Machine-learning estimates for known or invented materials:

crystal & symmetry & system & functional & ionization energy [eV] \\
\hline
Nb$_3$Zn$_2$CdO$_9$F$_3$(010) & Cmc2$_1$, orthorhombic & from the bulk band edges & ML-DFT-r2SCAN & 7.72 \\
La2SnO5 & P-1 & (-111) surface, from the bulk band edges & ML-DFT-r2SCAN & 6.04 \\
PbTaSbO6 & P312 & (11-20) surface, from the bulk band edges & ML-DFT-HSE06 & 7.10 \\
rubidium tin trichloride (RbSnCl$_3$) & P2$_1$/c, monoclinic & (001) facet, from the bulk band edges & ML-r²SCAN+rVV10 & 6.04 \\